Estimates, from a fitted model

# ML-estimated bandgap [electronvolts]; ML-estimated volume per atom [Å³/atom]; ML-estimated thermal conductivity [W/(m K)]; ML-estimated Debye temperature [kelvin]; ML-estimated energy of formation [eV/atom]
GeBiTe3 0.15, 32, 0.71, 163, -0.18
CsAg2BiTe3 0.74, 34, 0.231, 122, -0.42
Ba3LaNb2.85Ru0.15O12 3.01, 14.7, 1.12, 380, -3.21
R-3m CsGdSe2 3.07, 33, 1.43, 195, -1.98
EuSe3TlYb 1.48, 28, 0.96, 172, -1.68
Sb1.06I0.94O3 2.17, 18.2, 3.28, 242, -1.17
Ti2PtN4O12 2.54, 12.8, 2.16, 298, -1.05
Na1.73N0.27H0.48TeCl6 2.91, 26, 0.484, 170, -1.08
InBi0.2Sb0.8Se3 1.10, 27, 0.54, 177, -0.42
Lu0.3Tb0.7VO4 (I4_1/amd, no. 141) 3.56, 13.4, 6.9, 412, -3.17
MgSi2Ag4Se6 (C2, no. 5) 2.02, 23, 0.270, 186, -0.51
AgBiSe0.8S0.564O0.036Te0.6 0.41, 25, 0.278, 163, -0.27
Cs2CdSe2(H2O)2 3.04, 21, 0.87, 156, -1.04
Cs2Ca9Tl6WO22 2.76, 15.2, 1.61, 310, -2.19
PdSeTe0.06O2.94 2.53, 15.2, 4.58, 215, -0.79
Li0.43ZnCu1.57SnS4 1.61, 20, 2.50, 307, -0.69
Hg3MoN4 1.71, 16.1, 3.31, 215, 0.28
Sr0.97Eu0.03HgSnS4 2.61, 26, 0.70, 206, -1.00
ScTlO2 2.55, 15.0, 2.56, 313, -2.63
CeBr0.06I2.94O9 3.18, 15.5, 1.27, 251, -1.12
P21/c Cs4HgSe4HC0.45V0.05 1.90, 35, 0.384, 108, -0.87
Sr2NiN2 1.13, 18.4, 3.83, 329, -0.70
Ca0.9Ba0.1LaAgF6 5.64, 14.4, 1.06, 318, -3.56
GaAgGeTe4 0.85, 30, 1.06, 180, -0.23
CsSbHgTe2Se 1.18, 36, 0.271, 114, -0.50
CuRh0.6Co1.4O4 0.55, 9.9, 4.45, 382, -1.10
Sn0.14Ge0.86Se 1.04, 24, 0.77, 209, -0.30
Gd0.5Y0.5H3 2.50, 10.0, 4.13, 437, -0.63
Mn0.98Rh0.02O 3.68, 11.1, 7.0, 497, -1.98
K1.98Cs0.02NiSnSe4 (I-4, no. 82) 1.06, 28, 0.89, 172, -0.79
Sr2.7Ca0.3Al2O6 5.97, 13.6, 2.20, 481, -3.36
Li2GaAlO4 6.37, 10.6, 9.8, 627, -2.71